{"compound": "Zr5Rh4Zn", "space_group": "P4/mmm", "method": "ML-DFT-r2SCAN", "Young's modulus [GPa]": 97}
{"compound": "Ge7PtAu32Se32", "space_group": "P-6m2", "method": "ML-DFT-r2SCAN", "Young's modulus [GPa]": 29.1}
{"compound": "KAgZrO3", "space_group": "Cc", "method": "ML-r2SCAN+rVV10", "Young's modulus [GPa]": 81}
{"compound": "Zr5SnIn4", "space_group": "P4/mmm", "method": "ML-DFT-r2SCAN", "Young's modulus [GPa]": 139}